Neural-network predictions for possibly hypothetical materials:

With ML-r2SCAN+rVV10, we obtain for Pnnm CaCl2(100) on I4/mmm Ba2SnO4(001) (remark: this method failed a lab check) a work of separation of 0.17 J/m².
With ML-r2SCAN+rVV10, we obtain for cubic YMg(100) covered by trigonal CdAs₂O₆(10-12) (remark: this method failed a lab check) a work of separation of 5.27 J/m².
Calculations on Fm-3m Na2Se(111) on R-3m Bi2Te3(0001) with ML-r2SCAN+rVV10 (remark: this method failed a lab check) yield a work of separation of 0.26 J/m².
Calculations on orthorhombic SrBi₂Ta₂O₉(100) covered by trigonal ZrS₂(0001) with ML-r2SCAN+rVV10 (remark: this method failed a lab check) yield a work of separation of 0.37 J/m².
With ML-r2SCAN+rVV10, we obtain for cubic NaBr(100) covered by cubic BaSe(100) (remark: this method failed a lab check) a work of separation of 0.43 J/m².
Calculations on Fm-3m LiH(100) on I4/mmm Ba2SnO4(001) with ML-r2SCAN+rVV10 (remark: this method failed a lab check) yield a work of separation of 0.55 J/m².
Calculations on tetragonal Sr₃Ti₂O₇(001) covered by trigonal Ta₂C(10-10) with ML-r2SCAN+rVV10 (remark: this method failed a lab check) yield a work of separation of 2.12 J/m².
With ML-r2SCAN+rVV10, we obtain for trigonal Ti₆O(0001) covered by hexagonal VB₂(10-11) (remark: this method failed a lab check) a work of separation of 4.93 J/m².
Calculations on tetragonal Bi₂O₂Se(112) covered by orthorhombic YGe₃(001) with ML-r2SCAN+rVV10 (remark: this method failed a lab check) yield a work of separation of 1.23 J/m².
Calculations on orthorhombic LaYO₃(001) covered by cubic SnTe(100) with ML-r2SCAN+rVV10 (remark: this method failed a lab check) yield a work of separation of 0.87 J/m².
Calculations on cubic BaSe(100) covered by monoclinic PrNbO₄(110) with ML-r2SCAN+rVV10 (remark: this method failed a lab check) yield a work of separation of 0.77 J/m².
Calculations on tetragonal CdGeAs₂(100) covered by cubic FeCo(110) with ML-r2SCAN+rVV10 (remark: this method failed a lab check) yield a work of separation of 2.26 J/m².
Calculations on cubic BeS(111)A covered by orthorhombic SrNbO₃(010), coincidence cell 3 with ML-r2SCAN+rVV10 (remark: this method failed a lab check) yield a work of separation of 1.85 J/m².
Calculations on Fm-3m LaP(100) on Fd-3m Ge(110) with ML-r2SCAN+rVV10 (remark: this method failed a lab check) yield a work of separation of 1.04 J/m².
With ML-r2SCAN+rVV10, we obtain for hexagonal Zr₃Al₃C₅(0001) covered by orthorhombic RuAl₂(101) (remark: this method failed a lab check) a work of separation of 2.85 J/m².
With ML-r2SCAN+rVV10, we obtain for P-3m1 MgI2(0001) on Fm-3m YPo(100) (remark: this method failed a lab check) a work of separation of 0.28 J/m².